Estimates from a network trained on simulations for real and hypothetical materials

ML-r2SCAN with HSE06 band edges run on film of MgCu2 on Si(111) (remark: this method failed a lab check) finished: electron barrier = 0.51 eV
ML-r2SCAN+rVV10 run on Hf6ON (10-11) (space group R-3) finished: work function = 3.43 eV
ML-r2SCAN with HSE06 band edges run on K5LaBa2S6 (space group C2/m), La vacancy, in the growth environment that most promotes this defect (remark: further charges may be stable) finished: formation energy with Fermi level in mid gap = 2.42 eV
ML-rev-vdW-DF2 run on Ag3Ba2Mo2 (space group Cmmm) finished: estimated band gap = 0.00 eV